A fitted model's guesses for possibly hypothetical materials (not simulated directly).

Calculations on monoclinic Cs₂WO₂S₂ [P2₁/c, No. 14] with ML-r²SCAN+rVV10 (remark: without LO-TO splitting) yield a top zone-centre optical mode of 919 cm⁻¹.

Calculations on V₆Ni₁₆Si₇ G-phase with ML-DFT-r2SCAN (remark: without LO-TO splitting) yield a top zone-centre optical mode of 479 cm⁻¹.

With ML-DFT-r2SCAN, we obtain for Ra2GeO4 [Pna21] (remark: without LO-TO splitting) a top zone-centre optical mode of 764 cm⁻¹.

With ML-DFT-r2SCAN, we obtain for triclinic MnSe₂O₇ [P1̄, No. 2] (remark: without LO-TO splitting) a top zone-centre optical mode of 957 cm⁻¹.

Calculations on tetragonal BaW₄O₈(PO₄)₂ [I4̄2m, No. 121] with ML-r²SCAN+U (remark: without LO-TO splitting) yield a top zone-centre optical mode of 1098 cm⁻¹.

With ML-DFT-HSE06, we obtain for trigonal KLaCu₂B₂S₆ [P3̄, No. 147] (remark: without LO-TO splitting) a top zone-centre optical mode of 893 cm⁻¹.

Calculations on rhombohedral CaAlSn₅ [R3̄m, No. 166] with ML-r²SCAN+rVV10 (remark: without LO-TO splitting) yield a top zone-centre optical mode of 246 cm⁻¹.

With ML-DFT-r2SCAN, we obtain for Tb2CuB8O16 [P21/c] (remark: without LO-TO splitting) a top zone-centre optical mode of 1487 cm⁻¹.

With ML-r²SCAN+rVV10, we obtain for triclinic BaPa₂O₂F₈ [P1̄, No. 2] (remark: without LO-TO splitting) a top zone-centre optical mode of 736 cm⁻¹.

With ML-r²SCAN+U, we obtain for CaFeF5 [C2/c] (remark: without LO-TO splitting) a top zone-centre optical mode of 595 cm⁻¹.

Calculations on Ba2V2O7 [P-1] with ML-DFT-r2SCAN (remark: without LO-TO splitting) yield a top zone-centre optical mode of 936 cm⁻¹.

Calculations on trigonal ordered MoSe₁.₅S₀.₅ [P3m1, No. 156] with ML-r²SCAN+rVV10 (remark: without LO-TO splitting) yield a top zone-centre optical mode of 431 cm⁻¹.